Approximate values: calculated results with some random noise added.

For a system consisting of Cu migration by the interstitial mechanism in ZnO (P63mc, wurtzite, charge +1), the approximate DFT (r2SCAN) migration barrier (within the (0 0 1) plane) is 0.1 eV.
For reference, the approximate hybrid DFT (HSE06) migration barrier (in all three dimensions) for diffusion of the C_O-v_O complex in corundum Al2O3 (R-3c, -2 charge state) (remark: At the highest saddle the closed shell isn't the lowest electronic state) is 5.5 eV.
What does approximate hybrid DFT (HSE06) give for the migration barrier (within the (0 0 1) plane) of H migration by the interstitial mechanism in WS2 (P63/mmc, bulk 2H, charge -1) (remark: r2SCAN's barrier changed by -0.10 eV from the smaller supercell to the larger, so it may not be converged in the cell's size)? 0.36 eV.
Modelling diffusion of the S_O-v_O complex in monoclinic HfO2 (P2_1/c, neutral) with approximate hybrid DFT (HSE06), one finds that the migration barrier (within the (1 0 0) plane) is 3.29 eV.
According to approximate DFT (r2SCAN), the migration barrier (in all three dimensions) for diffusion of the N_S-v_S complex in zinc-blende ZnS (F-43m, -1 charge state) (remark: The lowest form's or the saddle's largest moves, in the smaller cell and then in HSE06, add up to over 0.8 Å, so HSE06's value is less sure) equals 3.84 eV.
